Surrogate-model predictions

compound; theory; work of separation per unit area [J/m2]
film of P63/mmc Sr(0001) on Fd-3m LiGa(111); ML-estimated r2SCAN+rVV10; 1.15